ML estimates for materials that may not exist.

ML-r2SCAN+rVV10 run on HgCd2S3 (space group Fdd2) finished: effective mass (holes) = 1.0 mₑ
ML-r²SCAN run on GaNb3O9 (space group Pmma) finished: estimated energy band gap = 2.4 eV
ML-r2SCAN+rVV10 run on ordered Ta0.5Nb0.5S2 (space group R3m) finished: estimated energy band gap = 0.0 eV
ML-r2SCAN+rVV10 run on Os2TiSi (space group Fm-3m) finished: heat of formation = -0.7 eV/atom
ML-r2SCAN+rVV10 run on a-Te0.65H0.35 (density 1.891 g/cm³) (remark: a learned potential made the glass) finished: elastic modulus (E) = 24 GPa
ML-r²SCAN run on Nb5Pd2 (space group Fmmm) finished: electrical resistivity at 300 K = 30 micro-ohm cm
ML-r2SCAN+rVV10 run on monolayer h-BN on Ni(100) finished: unrelaxed work of adhesion = 0.8 J/m^2
ML-r2SCAN+rVV10 run on (1 1 2) Sr5Bi2O2 surface (space group P4/mmm) finished: VBM depth below vacuum = 2.3 eV
ML-r²SCAN run on C38H32O4Si4 (space group P-1) finished: electronic part of the relative permittivity at the r²SCAN level = 2.9
ML-r2SCAN+rVV10 run on a-Hf0.22In0.16Ge0.3Te0.32 (remark: a learned potential made the glass) finished: energy of formation ΔEf = -0.3 eV/atom
ML-r²SCAN run on Pd8Bi2S (space group Immm) finished: plasma energy = 3.6 eV
ML-r2SCAN+rVV10 run on (0 1 0) BaCd4PbSe6 surface (space group Imm2), from the bulk band edges finished: VBM depth below vacuum = 5.5 eV
ML-HSE06 run on Nd5O2NS4 (space group C2/m), Co substitutional on Nd (remark: further charges may be stable; 4f levels left out) finished: charge-state transition level (0/1-) referenced to the VBM = 0.8 eV
ML-r²SCAN run on Ni2Si on top of AlGaAs2(001) finished: γ_int = 1.5 J/m^2
ML-HSE06 run on (01-12) Ba3Al2ZrO8 surface (space group P-3m1), from the bulk band edges finished: VBM depth below vacuum = 6.0 eV
ML-r2SCAN+rVV10 with HSE06 band edges run on Co(10-10)/1L Sb2Te3 (remark: this method failed a lab check) finished: barrier height ΦBn = -0.3 eV
ML-r²SCAN run on amorphous Si77Sc15Ti8 oxynitride with 19% N (remark: a learned potential made the glass) finished: per-atom formation energy = -2.6 eV/atom
ML-r²SCAN run on (0 0 1) BaPt2 surface (space group Imma) finished: E_surf = 0.9 J/m^2
ML-r2SCAN+rVV10 run on hexagonal BeO(10-10) on a rhombohedral MgCN2(01-12) substrate (remark: this method failed a lab check) finished: interfacial work of separation = 0.8 J/m^2
ML-r²SCAN run on gamma-FeSi2 finished: electrical resistivity at 300 K = 25 micro-ohm cm
ML-r2SCAN with HSE06 band edges run on Sr2AgBiO4 (space group Fmm2), O vacancy, in the growth that favours it most (remark: further charges may be stable) finished: defect formation energy at mid-gap = 1.7 eV
ML-PBEsol run on (1 1 0) MgHfRhAg surface (space group F-43m) finished: E_surf = 1.5 J/m^2
ML-r2SCAN+rVV10 run on amorphous Hf50Si50 oxynitride with 41% N (remark: a learned potential made the glass) finished: elastic modulus (E) = 145 GPa
ML-r2SCAN+U run on Y8SMn7O24 (space group P-1) finished: bulk modulus B = 180 GPa